{"compound": "Pd2Al4Au", "space_group": "C2/m, No. 12", "method": "ML-DFT-r2SCAN", "compression modulus [GPa]": 129}